Machine-learning estimates, not calculations

The La_Hf substitutional defect adjacent to Cr at an interstitial site in monoclinic HfO2 (P21/c) was studied in ML-predicted HSE06, where its charge-conserving binding energy for La_Hf(-1) + Cr_i(-1) → La_Hf–Cr_i(-2) equals 0.14 eV.